Estimated by a model fitted to DFT

Formula; Space group; System; Theory; Result
m-HfO2; -; P atom occupying a Hf site next to Sn at a Hf site; ML-estimated HSE06; binding energy with pair and constituents neutral 0.21 eV
beta-Ga2O3; C2/m; hafnium substituting for gallium next to substitutional molybdenum on the gallium sublattice; ML-HSE06; association energy for Hf_Ga(+1) + Mo_Ga(+1) → Hf_Ga–Mo_Ga(+2) -0.32 eV